Estimates for ideal, clean interfaces

crystal & functional & remark & ideal work of separation (W_sep) [J/m²] \\
\hline
Fm-3m Pb(100) on Cmcm Nb2B3(010) & estimated r²SCAN+rVV10 & - & 2.4 \\
tetragonal MoSi2(101)/NaCl-type ErAs(100) & estimated r²SCAN+rVV10 & - & 1.8 \\
body-centered tetragonal In(101)/trigonal SrGeTeO6(0001) & estimated r²SCAN+rVV10 & this method failed a lab check: work of separation & 1 \\
P4/mmm MnIr(101) on P2/c ScNbO4(010) & estimated r²SCAN+rVV10 & this method failed a lab check: work of separation & 1.3 \\
monoclinic Ni3Sn4(001)/orthorhombic CaAg(010) & estimated r²SCAN+rVV10 & - & 1.6 \\
rhombohedral Bi(01-12)/cubic RhSi(110) & estimated r²SCAN+rVV10 & - & 1.2 \\
hexagonal Hf5Si3(0001)/loellingite FeAs2(010) & estimated r²SCAN+rVV10 & this method failed a lab check: work of separation & 3.1 \\
hexagonal TaB2(0001)/hexagonal Hf5Al3N(0001) & estimated r²SCAN+rVV10 & - & 4.9 \\
monoclinic MoO2(010)/cubic Pd3Sn(100) & estimated r²SCAN+rVV10 & - & 1.4 \\
Fd-3m YRh2(110) on Fm-3m BaF2(110) & estimated r²SCAN+rVV10 & this method failed a lab check: work of separation & 1.3 \\
orthorhombic Ag3Sn(100)/trigonal MgO2H2(0001) & estimated r²SCAN+rVV10 & this method failed a lab check: work of separation & 0.4 \\
hexagonal NbSe2(0001)/cubic RbCl(100) & estimated r²SCAN+rVV10 & this method failed a lab check: work of separation & 0.2 \\
tetragonal Cu2ZnGeSe4(101)/perovskite KTaO3(110) & estimated r²SCAN+rVV10 & - & 0.8 \\
cubic CaF2(111)/enargite-type Cu3PSe4(010) & estimated r²SCAN+rVV10 & - & 0.3 \\
anti-ThCr2Si2-type La2BiO2(103)/cubic NbN(100) & estimated r²SCAN+rVV10 & - & 1.4 \\
P-3m1 BaMg2As2(0001) on Fd-3m Si(110) & estimated r²SCAN+rVV10 & - & 1.1 \\